Approximate values from a learned model for materials that may not exist (not simulated directly)

Crystal	Symmetry	Case	Functional	Remark	Result
Na3MoPt2C8	Pm	-	ML-HSE06	without LO-TO splitting	highest optical phonon frequency at Γ 1910 cm^-1
MgWO4(010) (wolframite type)/Ag(001) interface	-	-	ML-r²SCAN+rVV10	this method failed a lab check	work of separation 0.55 J/m^2
Cs4TaV2PN8	I-42d	N vacancy	ML-HSE06	further charges may be stable	acceptor ionization energy (0/-1) 2.23 eV
KScMo2O8	P-3m1	O vacancy	ML-DD-RSH-CAM	further charges may be stable	charge-state transition level (+1/0) referenced to the VBM 5.90 eV
NbGa3(001) deposited on Ni3MoO6(010) [P21/c]	-	-	ML-r²SCAN+rVV10 with HSE06 band edges	this method failed a lab check	n-SBH 0.46 eV
bilayer AgPH2O2	-	-	ML-r²SCAN+rVV10	this method failed a lab check	work of separation 0.233 J/m^2
Mg-terminated KMgF3(001) (cubic perovskite type)/Au(111) interface	-	-	ML-r²SCAN+rVV10 with HSE06 band edges	-	n-SBH 5.48 eV
P4/mbm Nb3Si2(110) on Fm-3m LaP(100), fit 2	-	-	ML-r²SCAN+rVV10 with HSE06 band edges	this method failed a lab check	n-SBH -0.45 eV
ordered Sn0.5Ge0.5As(110) surface	I-42d	-	ML-r2SCAN	-	DFT-r2SCAN NH3 adsorption energy -0.95 eV
Rb4WMoO8	Cm	-	ML-r2SCAN	-	electron effective mass 5.6 m₀
K5Pb3F14	P4/mnc	-	ML-r²SCAN+U	-	electron effective mass 2.22 m₀
CaTe(100)/RbTbSe2(10-14), lattice match 2	-	-	ML-r²SCAN+rVV10 with HSE06 band edges	4f levels left out	VBO (CaTe relative to RbTbSe2) 0.66 eV
a-Si0.61Sb0.39	-	-	ML-r²SCAN with HSE06's shift	a learned potential made the glass; this method failed a lab check	estimated Tauc optical gap 0.71 eV
LuGeSe3	P21/c	Se and Lu on each other's sites, charge: 0	ML-r2SCAN	-	close anti-site pair energy 4.42 eV
4H-SiC(000-1) with a BePd overlayer	-	-	ML-r2SCAN	-	interfacial energy 1.59 J/m^2
Mg11Ti4O16	C2	-	ML-HSE06	-	electronic part of the relative permittivity (ε_el) 4.03
Zr2Tl4TeS8O	I4/mcm	-	ML-HSE06	-	estimated E_gap 0.87 eV
SrLuIO6	P-31c	-	ML-r2SCAN	-	electron effective mass 0.68 m₀
CuSnON	Pmc21	-	ML-HSE06	-	estimated E_gap 1.25 eV
NaLa2NS2	P-3m1	-	ML-r2SCAN	without LO-TO splitting	highest optical phonon frequency at Γ 432 cm^-1
amorphous As89Sr11 oxynitride with 16% N	-	-	an ML model of a learned potential	-	density (d) 3.99 g/cm³
DyFe2Al2C(001) surface	P4/mmm	-	ML-r2SCAN	-	r²SCAN adsorption energy of H -0.81 eV
MgSiO3	C2/c	-	ML-r2SCAN	-	electron effective mass 0.45 m₀
a-SiSrOxNy (Si:Sr = 93:7, O:N = 74:26)	-	-	ML-r2SCAN	a learned potential made the glass	energy of formation (E_form) -2.37 eV per atom